These calculated values have been blurred a little, so none is exact

rutile GeO2 (P42/mnm), Si on Ge's site next to a vacancy of Ge / approximate HSE (remark: Si_Ge–v_Ge can rearrange into a lower defect; v_Ge can rearrange into a lower defect) / binding energy (positive if they attract) (Si_Ge(0) + v_Ge(-2) → Si_Ge–v_Ge(-2)) 0.62 eV
baddeleyite-type HfO2, Sn_{Hf}–V_{Hf} pair / approximate HSE (remark: Sn_Hf–v_Hf(-4) may not be converged; some electrons of Sn_Hf–v_Hf(-6) may be the host's own; Sn_Hf–v_Hf(-6) may not be converged; Sn_Hf–v_Hf can rearrange into a lower defect; the host may rearrange around Sn_Hf–v_Hf(-6)) / transition level above valence band (-4/-6) 5.4 eV
monoclinic ZrO2 (#14), F_{i} diffusion, charge state +1 / approximate HSE (remark: The r2SCAN search in 96 sites also met a path whose top is at only about 1.8 eV; The lowest form's or the saddle's largest moves, in the smaller cell and then in HSE06, add up to over 0.8 Å, so HSE06's value is less sure; At the highest saddle the closed shell isn't the lowest electronic state; If the spin changes on the way, to 2 unpaired electrons, the barrier in r2SCAN could be as low as 1.91 eV) / migration barrier (within the (1 0 0) plane) 1.97 eV
ordered zinc-blende InGaAs2 (#115), P–vacancy pair moving on the As sublattice, charge state +1 / approximate r²SCAN / migration barrier (within the (0 0 1) plane) 2.47 eV
β-SiC, O_{C}–P_{Si} pair / approximate HSE / binding energy (positive if they attract) (O_C(0) + P_Si(+1) → O_C–P_Si(+1)) 1.13 eV
h-BN, Be_{B}–V_{N} pair / approximate HSE / transition level above valence band (-1/-2) 5.51 eV
zinc-blende InP, P_{In}–V_{In} pair / approximate HSE (remark: P_In–v_In can rearrange into a lower defect) / transition level above valence band (0/-1) 0.18 eV
monoclinic Ga2O3, Cl_{O}–Ti_{Ga} pair / approximate HSE / binding energy (positive if they attract) (Fermi level at mid-gap) -0.87 eV
HfZrO4 (#7), Y_{Zr}–V_{O} pair, ordered alloy / approximate HSE (remark: the host may rearrange around Y_Zr(+1)) / binding energy (positive if they attract) (Fermi level at the host's own trapped hole's level) 0.5 eV
diamond cubic Si, V_{Si}–Li_{i} pair / approximate HSE (remark: the atom fills the vacancy) / binding energy (positive if they attract) (between neutral defects) 1.26 eV
quartz (SiO2) (#154), B_{Si}–K_{i} pair / approximate HSE / binding energy (positive if they attract) (B_Si(0) + K_i(+1) → B_Si–K_i(+1)) 0.08 eV
wurtzite GaN, Cd_{Ga}–V_{Ga} pair / approximate HSE (remark: Cd_Ga–v_Ga can rearrange into a lower defect) / transition level above valence band (-2/-3) 1.99 eV
θ-Al2O3 (#12), Cl_{i} diffusion, charge state -1 / approximate HSE / migration barrier (along [0 1 0]) 0.2 eV
A-La2O3, Hf_{La} / approximate HSE / transition level above valence band (+1/-1) 4.51 eV
bixbyite In2O3 (Ia-3), interstitial F next to interstitial H / approximate HSE (remark: F_i can rearrange into a lower defect) / binding energy (positive if they attract) (F_i(-1) + H_i(+1) → F_i–H_i(0)) 1.02 eV
rhombohedral LaAlO3 (R-3c), F on O's site next to Mg on Al's site / approximate HSE / binding energy (positive if they attract) (F_O(+1) + Mg_Al(+1) → F_O–Mg_Al(+2)) 0.28 eV
wurtzite AlN (P63mc), B on Al's site next to Sc on Al's site / approximate HSE / binding energy (positive if they attract) (B_Al(0) + Sc_Al(0) + e⁻ → B_Al–Sc_Al(-1)) 0.36 eV
bulk 2H-WSe2 (#194), Ga_{i} diffusion, charge state +1 / approximate r²SCAN (remark: r2SCAN's barrier changed by -0.13 eV from the smaller supercell to the larger, so it may not be converged in the cell's size) / migration barrier (within the (0 0 1) plane) 0.91 eV
Si3N4 (P63/m), O migration by the interstitial mechanism, β-phase, charge 0 / approximate HSE / migration barrier (along [0 0 1]) 1.3 eV
diamond-cubic Ge (Fd-3m), B on Ge's site next to B on Ge's site / approximate HSE / binding energy (positive if they attract) (B_Ge(-1) + B_Ge(-1) → B_Ge–B_Ge(-2)) -0.81 eV
InGaZnO4 (#10), Al_{Ga}–O_{i} pair, ordered alloy / approximate HSE / transition level above valence band (0/-2) 2.88 eV
LiTaO3 (R3c), Cu migration by the interstitial mechanism, rhombohedral, charge +2, unpaired electrons: 1 / approximate r²SCAN / migration barrier (within the (0 0 1) plane) 1.24 eV
bixbyite Y2O3 (#206), Ni_{i} diffusion, charge state +2, unpaired electrons: 2 / approximate r²SCAN / migration barrier (in all three dimensions) 0.97 eV
rock-salt MgO, F_{O}–Ti_{Mg} pair / approximate HSE / transition level above valence band (+1/0) 6.34 eV
ZrSiO4 (I41/amd), La on Zr's site next to P on Si's site / approximate HSE / binding energy (positive if they attract) (La_Zr(-1) + P_Si(-1) → La_Zr–P_Si(-2)) 0.42 eV
zinc-blende SiGe (#216), P_{Ge}–V_{Si} pair, ordered alloy / approximate HSE / binding energy (positive if they attract) (P_Ge(+1) + v_Si(-2) → P_Ge–v_Si(-1)) 1.22 eV
bixbyite Sc2O3 (#206), Hf–vacancy pair moving on the Sc sublattice, charge state -2 / approximate r²SCAN / migration barrier (in all three dimensions) 3.46 eV